To the reader: each result here is what a machine-learned model estimates the named functional would give, not a calculation or measurement. Some random noise has been added.

The short answer is that the estimated HSE06 total binding energy (neutral cluster relative to all its separate neutral parts, positive if bound) for the vacancy-centred AlSnV cluster in silicon is 2.0 eV.
The table lists the estimated HSE06 pairing energy (isolated neutral defects minus neutral pair, positive if bound) for a defect pair in Si with a single Zn atom replacing Si next to Co occupying one Si site as 0.7 eV.
Question: For a single SnSi2V defect in Ge (Fd-3m) (remark: all defects neutral), what is the total vacancy-dopant binding energy in estimated HSE06? Answer: 1.1 eV.
The estimated HSE06 prediction for the trapping energy (energy released when the neutral cluster binds one more neutral interstitial) of an extra Ta atom between lattice sites added to a vacant site bordered by one Se in substitutional positions in germanium is 3.02 eV.
Entry for silicon containing one Mo atom in an interstitial position attached to the dopant-decorated vacancy Ga4V: estimated HSE06 trapping energy (energy released when the neutral cluster binds one more neutral interstitial) = about 2.1 eV.
In this work, the trapping energy (energy released when the neutral cluster binds one more neutral interstitial) for the defect in Si (Fd-3m) made by adding Pd at an interstitial site to a cluster of four S substituted next to a vacancy at the estimated HSE06 level is about 1.0 eV.
Estimated HSE06 predicts the binding energy (separated minus paired, all defects neutral) for Ti at an interstitial site directly beside Ga substituting for Si in silicon to be about 2.0 eV.
The binding energy (separated minus paired, all defects neutral) for an extra O atom between lattice sites directly beside N substituting for Si in SiGe, according to estimated HSE06, is about 1.46 eV.
The estimated HSE06 result for the attachment energy (one extra neutral interstitial joining a neutral cluster, positive if bound) of the Ru interstitial bound to a single As3V defect in Si (Fd-3m) is 2.0 eV.
According to estimated HSE06, the total vacancy-dopant binding energy for a vacancy with one As and one Mg on neighbouring lattice sites in Si (remark: all defects neutral) equals 4.52 eV.
Here the interstitial trapping energy (energy before capture minus energy after, neutral charge states throughout) for interstitial Pd bound to the vacancy-centred Be2V cluster in germanium is given by estimated HSE06 as about 2.8 eV.
Estimated neutral-pair binding energy for an interstitial Cr atom paired with the Bi-on-Ge substitution at nearest-neighbour distance in SiGe, ordered as zinc blende (the real alloy is random) (estimated HSE06): 0.1 eV.
